Predictions of a model fitted to DFT (not first-principles results)

The (101) surface of CdMnGa4S8 (space group P-4) was studied in an ML model of the study of adsorption in HSE06+D4 (starting from r2SCAN's structures), where its adsorption energy ΔE_H calculated with HSE06+D4 equals 0.4 eV.
cubic MgInAs₄Se₈(100) surface (space group F-43m, cubic) was studied in ML-RPBE, where its adsorption energy of atomic hydrogen at the GGA-RPBE level equals 0.0 eV.
Within an ML model of the study of adsorption in HSE06 (starting from r2SCAN's structures), the (10-1) surface of Sc5Sb2O12 (space group C2/m) is found to have an adsorption energy E_ads of H at the HSE06 level of -0.6 eV.
monoclinic RuIrP₂(001) surface (space group P2₁/m, monoclinic) was studied in an ML model of the study of adsorption in HSE06+D4 (starting from r2SCAN's structures), where its ΔE_ads(OH) at the HSE06-D4 level equals -0.4 eV.
Within ML-RPBE, tetragonal Nb₄VSi₃(101) surface (space group I4/mcm, tetragonal) is found to have an OH adsorption energy (RPBE) of -1.6 eV.
orthorhombic Pd₂Au₆Bi(001) surface (space group Pmm2, orthorhombic) was studied in ML-RPBE, where its adsorption energy of atomic carbon at the GGA-RPBE level equals 4.2 eV.
Within ML-RPBE, tetragonal La₅Mn₂Bi(107) surface (space group I4mm, tetragonal) is found to have an adsorption energy of atomic hydrogen at the GGA-RPBE level of -0.7 eV.
Within an ML model of the study of adsorption in HSE06 (starting from r2SCAN's structures), cubic La₃Cu₃P₄(411) surface (space group I-43d, cubic) is found to have a CO adsorption energy (HSE06) of -1.1 eV.
orthorhombic CaLa₂Al₂(001) surface (space group Cmmm, orthorhombic) was studied in ML-RPBE, where its adsorption energy of atomic hydrogen at the GGA-RPBE level equals -0.7 eV.
orthorhombic Eu₂Te₅(130) surface (space group Cmcm, orthorhombic) was studied in ML-RPBE, where its adsorption energy of atomic hydrogen at the GGA-RPBE level equals 0.4 eV.
orthorhombic TiMn₄SiNi₁₅Pt₂(011) surface (space group Imm2, orthorhombic) was studied in ML-DFT (r2SCAN), where its energy of carbon adsorption with the regularized-restored SCAN (r²SCAN) functional equals 1.8 eV.
Within ML-RPBE, the (110) surface of Ti3Zn3Fe2As10 (space group I-42d) is found to have an adsorption energy of atomic hydrogen at the GGA-RPBE level of 0.0 eV.